Estimated by a model fitted to DFT

Crystal & Theory & Work of separation [J/m²] \\
\hline
hexagonal NbSe2(0001) deposited on trigonal Zr5Te6(10-10) & ML-estimated r2SCAN+rVV10 & 0.49 \\
hexagonal NiSb(10-10) deposited on cubic YAg(100) & ML-estimated r2SCAN+rVV10 & 2.55 \\